Estimated by a model fitted to DFT

{"formula": "α-quartz SiO2", "case": "Sr occupying one Si site in the first coordination shell of N on the O sublattice", "xc": "estimated HSE06", "charge-conserving binding energy for N_O(0) + Sr_Si(-1) → N_O–Sr_Si(-1) [eV]": 1.94}
{"formula": "wurtzite GaN", "case": "interstitial P atoms, q = +5", "xc": "ML-predicted HSE06", "rate-limiting migration barrier [eV]": 2.53}